These calculated values have been blurred a little, so none is exact

Calculations on an Al vacancy defect neighboring a Zr-for-Al substitution in 2H-AlN with approximate HSE06 hybrid DFT yield a transition level above valence band (0/-1) of 1.95 eV.
With approximate HSE06 hybrid DFT, we obtain for the H interstitial neighboring a N-for-O substitution in ferroelectric orthorhombic HfO2 (remark: the host may rearrange around N_O–H_i(+6); N_O–H_i(+6) may not be converged) a transition level above valence band (+6/+4) of 1.38 eV.
Calculations on an O-for-N substitution neighboring a C-for-Si substitution in β-Si3N4 (#176) with approximate HSE06 hybrid DFT yield a transition level above valence band (-1/-2) of 4.57 eV.